Rough figures, taken from calculations and perturbed at random.

Entry for phosphorus substituting for silicon adjacent to the nitrogen vacancy in β-Si$_3$N$_4$ (P6$_3$/m) (remark: P_Si–v_N can rearrange into a lower defect): approximate DFT (r2SCAN) (0/+2) transition level above the valence band = about 1.1 eV.
We consider germanium substituting for zirconium adjacent to niobium substituting for zirconium in m-ZrO$_2$, for which the approximate DFT (r2SCAN) (+1/+2) double donor level above the valence band is about 0.00 eV.
Within the approximate DFT (r2SCAN) approximation, the (-2/-1) double acceptor level above the valence band for titanium substituting for zirconium adjacent to the fluorine interstitial in monoclinic ZrO$_2$ (remark: Ti_Zr–F_i can rearrange into a lower defect) takes the value about 3.71 eV.
For gallium substituting for indium adjacent to a native oxygen interstitial in bixbyite In$_2$O$_3$ (Ia$\bar{3}$) (remark: Ga_In–O_i(-2) is lower with its parts further apart; at or just beyond a band edge in HSE06), approximate PBE0 gives the (-2/0) transition level above the valence band as about 3.44 eV.
The (0/+1) donor level above the valence band that approximate PBE0 assigns to phosphorus substituting for germanium adjacent to the germanium vacancy in α-quartz GeO$_2$ (P3$_1$21) (remark: the host may rearrange around P_Ge–v_Ge(+1); the host may rearrange around P_Ge–v_Ge(0); P_Ge–v_Ge can rearrange into a lower defect) is about 3.05 eV.
Our approximate hybrid DFT (HSE06) estimate of the acceptor ionization energy (-1/0) for C on Si's site next to F on O's site in alpha-quartz SiO2 (P3221) is 6.8 eV.
The approximate PBE0 prediction for the acceptor ionization energy (-1/0) of aluminum substituting for silicon adjacent to tin substituting for silicon in alpha-quartz SiO$_2$ (P3$_2$21) is 1.7 eV.
The approximate hybrid DFT (HSE06) prediction for the (0/+2) transition level above the valence band of oxygen substituting for phosphorus adjacent to oxygen substituting for phosphorus in cubic GaP (remark: the host may rearrange around O_P–O_P(0)) is 1.1 eV.
As for gallium substituting for zirconium adjacent to lanthanum substituting for zirconium in monoclinic ZrO$_2$ (P2$_1$/c) (remark: the host may rearrange around Ga_Zr–La_Zr(0)), the (-2/0) transition level above the valence band with approximate PBE0 comes out at about 1.68 eV.
We consider oxygen substituting for nitrogen adjacent to the silicon vacancy in β-Si$_3$N$_4$ (P6$_3$/m) (remark: the host may rearrange around O_N–v_Si(-1); O_N–v_Si can rearrange into a lower defect), for which the approximate hybrid DFT (HSE06) (-3/-1) transition level above the valence band is about 2.8 eV.
Our approximate PBE0 estimate of the (-2/-1) double acceptor level above the valence band for tin substituting for silicon adjacent to the silicon vacancy in α-quartz SiO$_2$ (remark: Sn_Si–v_Si(-1) can rearrange into a lower defect; Sn_Si–v_Si(-2) can rearrange into a lower defect; Sn_Si–v_Si(-2) may not be converged; Sn_Si–v_Si can rearrange into a lower defect) is 5.15 eV.
At the approximate hybrid DFT (HSE06) level, the (+2/+4) transition level above the valence band for nitrogen substituting for oxygen adjacent to the oxygen vacancy in C-type Sc$_2$O$_3$ is 1.60 eV.
Approximate DFT (r2SCAN) | the beryllium vacancy in wurtzite BeO (P6$_3$mc) | acceptor ionization energy (-1/0) | 1.47 eV
